Learned estimates of DFT results for real and hypothetical materials

Formula & Symmetry & Theory & Result \\
\hline
Ta2Ga8Co10Sb4Pd5O & P1 & ML-r2SCAN & stiffness matrix element C$_{33}$ 221 GPa \\
rhombohedral Y$_{3}$ZrGa$_{9}$Pd$_{4}$ & #166 & ML-r2SCAN & electronic DOS at the Fermi energy 0.36 per eV per atom \\
ZnCoO2 & Pna21 & ML-r2SCAN+U & estimated band gap volume deformation potential -0.9 eV \\
cubic Mg$_{3}$Hf$_{2}$Zr & #227 & ML-r2SCAN & imaginary part of the interband dielectric function at 2 eV 24 \\